Formula & Symmetry & Functional & Incompressibility [GPa] \\
\hline
triclinic Cr$_{2}$KF$_{12}$ & #2 & ML-r2SCAN+U & 15.5 \\
tetragonal RuV & #129 & ML-DFT-r2SCAN & 252 \\
orthorhombic PuPtBa$_{2}$O$_{6}$ & #22 & ML-DFT-r2SCAN & 128 \\
orthorhombic ReAl$_{4}$Cs$_{3}$Te$_{4}$O$_{19}$ & #19 & ML-r2SCAN+rVV10 & 36.6 \\
hexagonal Ag$_{5}$Ni$_{4}$Al$_{4}$Sc$_{3}$As & #194 & ML-DFT-r2SCAN & 116 \\
Ti3Mn6Te2SeO24 & Cc & ML-r2SCAN+U & 129 \\
triclinic Mg$_{2}$Zn$_{2}$GePtO$_{8}$ & #1 & ML-DFT-r2SCAN & 163 \\
tetragonal Au$_{4}$HgAl$_{4}$Th$_{2}$Sr & #129 & ML-DFT-r2SCAN & 92 \\